Estimates, from a fitted model

Columns: ML-estimated band gap [electron volts]; ML-estimated high-frequency dielectric constant; ML-estimated thermal conductivity k [W/(m K)]; ML-estimated melting point T_m [kelvin]
SnTe₀.₁₂S₁.₈₈: 1.8, 7.2, 2.54, 997
Ag₃NbO₃.₃Se₀.₇: 2.0, 5.5, 0.57, 1159
Li₅InO₃I₂: 4.1, 3.4, 1.74, 1202
Hg₃PBrO₄: 3.0, 4.4, 1.10, 844
YbSe₆: 0.9, 9, 5.5, 753
Cs₀.₂In₀.₈SBr: 2.7, 4.3, 0.73, 876
LaBiAl2O6: 3.8, 4.8, 3.08, 1756
Li₃As₀.₉P₀.₁O₄: 6.1, 2.6, 4.63, 1391